Rough figures, taken from calculations and perturbed at random.

We consider Y on Hf's site next to interstitial F in monoclinic HfO2 (P21/c) (remark: Y_Hf–F_i(0) can rearrange into a lower defect; the host may rearrange around Y_Hf–F_i(0); the host may rearrange around Y_Hf–F_i(-1); Y_Hf–F_i can rearrange into a lower defect), for which the approximate HSE06 (0/−) defect level below the bottom of the conduction band is 4.5 eV.
The (+/0) defect level below the bottom of the conduction band obtained with approximate HSE06 for the vacancy–nitrogen complex (v_O–N_O) in rhombohedral LaAlO3 is about 1.6 eV.
According to approximate HSE06, the (2+/+) defect level below the bottom of the conduction band for the hydrogen–magnesium complex (H_i–Mg_Ti) in anatase (TiO2) (remark: the host may rearrange around Mg_Ti–H_i(+2); the host may rearrange around Mg_Ti–H_i(+1)) equals about 2.56 eV.
Next is the silicon–boron complex (Si_B–B_N) in hexagonal BN (remark: B_N–Si_B(-3) may not be converged), where approximate HSE06 puts the (−/3−) defect level below the bottom of the conduction band at 0.25 eV.
According to approximate HSE06, the (+/0) defect level below the bottom of the conduction band for the lithium–lithium complex (Li_Zn–Li_Zn) in InGaZnO4 (No. 10, atomically ordered alloy) (remark: the host may rearrange around Li_Zn–Li_Zn(+1); a lower state of Li_Zn–Li_Zn(+1) may be missing; the host may rearrange around Li_Zn–Li_Zn(0)) equals 2.51 eV.
Note on the vacancy–bismuth complex (v_Ge–Bi_Ge) in Ge-I: (2−/3−) defect level below the bottom of the conduction band with approximate HSE06 is -0.12 eV.
For the (0/2−) defect level below the bottom of the conduction band for the scandium–aluminum complex (Sc_Hf–Al_Hf) in monoclinic HfO2 (remark: the host may rearrange around Al_Hf–Sc_Hf(0)), the approximate HSE06 value is 4.6 eV.
In the case of the nitrogen–nitrogen complex (N_O–N_O) in B1 MgO (remark: N_O–N_O(+4) may not be converged), the (4+/3+) defect level below the bottom of the conduction band from approximate HSE06 is 6.20 eV.
For the (+/−) defect level below the bottom of the conduction band for Ga on Cd's site next to a vacancy of Te in zinc-blende CdTe (F-43m), the approximate HSE06 value is about 0.3 eV.
The (2+/0) defect level below the bottom of the conduction band obtained with approximate HSE06 for the tungsten–strontium complex (W_Hf–Sr_Hf) in monoclinic HfO2 (No. 14) (remark: the host may rearrange around Sr_Hf–W_Hf(+2)) is 5.1 eV.
The approximate HSE06 value of the (−/2−) defect level below the bottom of the conduction band for the oxygen–boron complex (O_C–B_C) in diamond (C) is about 0.21 eV.
Based on approximate HSE06, the (0/−) defect level below the bottom of the conduction band for the nitrogen–manganese complex (N_i–Mn_Ga) in wurtzite GaN is estimated at about 1.0 eV.
Method: approximate HSE06; property: (2+/+) defect level below the bottom of the conduction band; structure: the nitrogen–gallium complex (N_O–Ga_Al) in α-Al2O3; value: 6.69 eV.
For a calcium dopant on a zirconium site (Ca_Zr) in monoclinic ZrO2 (remark: the host may rearrange around Ca_Zr(0)), the (0/2−) defect level below the bottom of the conduction band at the approximate HSE06 level of theory is about 4.0 eV.
